monoclinic NaSr₂IrO₆ [#14] / ML-HSE06 / predicted energy band gap: 0.86 eV
orthorhombic MgB₇ [#38] / ML-r²SCAN / conduction-band effective mass: 0.45 m₀
tetragonal Sn₆SbTePSe₃ [#119] / ML-r²SCAN+rVV10 / plasma frequency: 3.66 eV
Sc₂Sb deposited on BP(110) / ML-r²SCAN / interfacial energy: 0.32 J/m2
monoclinic N₉H₉ClO₃ [#4] / ML-HSE06 / predicted energy band gap: 3.97 eV
amorphous SiO₂–HfO₂ dielectric stack whose samarium oxide interlayer contains 3.6×10¹⁴ cations per square centimetre / ML-r²SCAN (remark: a learned potential made the glass; this method failed a lab check; the HfO2 is largely crystalline) / ΔVth: -0.492 V
Ti2Ni2AlBi [I-42d], C on Bi's site, in the growth that favours it most / ML-r²SCAN with HSE06 band edges (remark: further charges may be stable) / midgap formation energy: 5.79 eV
ZnRhIn [Fdd2] / ML-r²SCAN / B0: 131 GPa
TaC deposited on GaN(101̄0) / ML-r²SCAN with HSE06 band edges (remark: this method failed a lab check) / Schottky barrier to the conduction band: 0.54 eV
La₂SiO₅(010) on top of Cs₂TeBr₆(100) / ML-r²SCAN+rVV10 with HSE06 band edges / valence band offset ΔEv (positive if lower in Cs₂TeBr₆): -0.72 eV
Ba3CrO6 [Cmc21] / ML-r²SCAN / static k value: 12.2
amorphous Ta56Ti34Ge10 oxide / ML-r²SCAN+rVV10 (remark: a learned potential made the glass) / density (d): 6.21 g cm⁻³
NaPt2Se3 [P-3m1], (0001) surface / ML-r²SCAN+rVV10 / ionization potential: 4.26 eV
SrTiO₃/BiAlO₃ heterojunction, coherently strained to (001)-oriented SrTiO₃ / an ML model of a dielectric-dependent hybrid with spin–orbit coupling (remark: this method failed a lab check) / conduction band offset ΔEc (positive if lower in SrTiO₃): -0.32 eV
amorphous Si68Sc32 oxide / ML-r²SCAN (remark: a learned potential made the glass) / E_form: -3.12 eV atom⁻¹
Y2Bi [I4/mmm] / ML-r²SCAN / B0: 59 GPa
Sr4N2BrCl [R-3m], at 300 K / ML-r²SCAN / isotopically pure lattice thermal conductivity: 3.4 W/mK
monoclinic Rb₂PbZrSe₄ [#15], (100)-oriented surface / ML-r²SCAN / ionization potential: 3.95 eV
trigonal Hf₅Se₂ [#156] / ML-r²SCAN / formation enthalpy: -0.69 eV atom⁻¹
HgSbF7 [Pnma], (001) surface, from the bulk band edges / ML-HSE06 / ionization potential: 11.08 eV
BaₓPb₁₋ₓHfO₃ (x = 0.5)/Ba₀.₅Sr₀.₅Sn₀.₂₅Ti₀.₇₅O₃ heterojunction, coherently strained to (001)-oriented KTaO₃ / an ML model of a dielectric-dependent hybrid with spin–orbit coupling (remark: this method failed a lab check) / valence band offset ΔEv (positive if lower in Ba₀.₅Sr₀.₅Sn₀.₂₅Ti₀.₇₅O₃): 0.54 eV
tetragonal Sr₄SbAsO [#107], substitutional Ho impurity at the Sr site (HoSr), in the growth that favours it most / ML-r²SCAN+rVV10 with HSE06 band edges (remark: further charges may be stable) / midgap formation energy: 0.04 eV
tetragonal Sr₄SnSe₅ [#79], vacancy-mediated Se self-diffusion, ion charge: -2, path: the easiest / ML-HSE06 on a learned potential's paths / migration barrier Em: 1.40 eV
orthorhombic ZnSnN₂ [#26] / ML-r²SCAN / r2SCAN-BTE orientationally averaged lattice thermal conductivity at room temperature in the isotopically pure limit: 64 W/mK